Estimates for ideal, clean interfaces

Compound  Theory  Remark  W_sep [J/m²]
P-3m1 Ba5Ta4O15(0001) on Pnnm FeAs2(001)  surrogate r2SCAN+rVV10  -  0.96
tetragonal Zr₂Ni(110)/hexagonal MoTe₂(0001) stack  surrogate r2SCAN+rVV10  this method failed a lab check: work of separation  1.46
tetragonal BaNb₇O₉(001)/tetragonal NbGa₃(001) stack  surrogate r2SCAN+rVV10  -  1.35
Re(0001) on Ta-ended TaB2(0001) (aluminium diboride structure)  surrogate r2SCAN+rVV10  this method has passed no lab check, and failed one on pairs that react  5.7
TaN(10-10) (P-62m)/rhombohedral LaCuO₂(11-20) stack  surrogate r2SCAN+rVV10  this method failed a lab check: work of separation  2.61
cubic Fe₃Al(110)/hexagonal BaAg₅(0001) stack  surrogate r2SCAN+rVV10  -  2.35
orthorhombic Pd₃Te₂(110)/tetragonal NaMgAs(101) stack  surrogate r2SCAN+rVV10  this method failed a lab check: work of separation  0.99
cubic YNi₂(110)/hexagonal TiB₂(10-11) stack  surrogate r2SCAN+rVV10  -  3.84
hexagonal Pd₂Si(0001)/cubic CaF₂(111) stack  surrogate r2SCAN+rVV10  this method failed a lab check: work of separation  0.52
cubic Cu₃Au(111)/hexagonal Ti₃SiC₂(0001) stack  surrogate r2SCAN+rVV10  -  4.07
cubic Ag(110)/trigonal Ni₂In₃(10-10) stack  surrogate r2SCAN+rVV10  -  2.02
cubic NiAl(110)/tetragonal ZrAl₃(001) stack  surrogate r2SCAN+rVV10  -  2.97
tetragonal Zr₂Ni(211)/hexagonal WB₂(0001) stack  surrogate r2SCAN+rVV10  -  5.31
hexagonal TaSi₂(0001)/tetragonal Pt₂Si(101) stack  surrogate r2SCAN+rVV10  -  3.6
monoclinic Cu₂SiS₃(010)/cubic BN(110) stack  surrogate r2SCAN+rVV10  -  1.04
orthorhombic AlO₂H(100)/tetragonal Ba₂ZnN₂(110) stack  surrogate r2SCAN+rVV10  -  0.81
Pbam PbZrO3(001) on Pm-3m TlBr(110)  surrogate r2SCAN+rVV10  -  0.6
hexagonal MgB₂(10-10)/monoclinic BaBiO₃(001) stack  surrogate r2SCAN+rVV10  this method failed a lab check: work of separation  3.29
cubic Ta(110)/cubic Pd₁₆S₇(110) stack  surrogate r2SCAN+rVV10  -  4.36
orthorhombic ZrPtGe(100)/cubic Li(100) stack  surrogate r2SCAN+rVV10  -  2.46
tetragonal Ir₃Si(001)/cubic ScS(100) stack  surrogate r2SCAN+rVV10  -  3.16
tetragonal Pa(110)/tetragonal CuAl₂(101) stack  surrogate r2SCAN+rVV10  -  2.99
cubic TiIr₃(111)/orthorhombic SrCaGe(001) stack  surrogate r2SCAN+rVV10  this method failed a lab check: work of separation  2.46
Fe(110) bonded to NbO(110)  surrogate r2SCAN+rVV10  this method has passed no lab check, and failed one on pairs that react  3.51
Pm-3m HoRh(110) on P4/mmm MnIr(112)  surrogate r2SCAN+rVV10  -  3.64
C2/m Ni3Sn4(001) on P-6m2 NbN(10-11)  surrogate r2SCAN+rVV10  -  2.95
Fd-3m TiW(100) [bcc (100)] on Fm-3m PbSe(111)  surrogate r2SCAN+rVV10  this method failed a lab check: work of separation  2.54
monoclinic TaTe₂(20-1)/rhombohedral LaAlO₃(0001) stack  surrogate r2SCAN+rVV10  this method failed a lab check: work of separation  0.39
cubic LaCd(100)/trigonal CaCd₂Sb₂(0001) stack  surrogate r2SCAN+rVV10  this method failed a lab check: work of separation  1.81
Os(0001) bonded to VN(001)  surrogate r2SCAN+rVV10  this method has passed no lab check, and failed one on pairs that react  2.85
6H SiC(0001)B/orthorhombic InS(101) stack  surrogate r2SCAN+rVV10  -  1.84
hexagonal Nb₂GaC(0001)/tetragonal Mo₃B₂(100) stack  surrogate r2SCAN+rVV10  -  5.36